Machine-learning estimates, not calculations

[ML-estimated r²SCAN+rVV10] La(001)–TiAl-ended antiperovskite-type Ti3AlC(001) interface (remark: this method has passed no lab check, and failed one on pairs that react): work of separation = 2 J m-2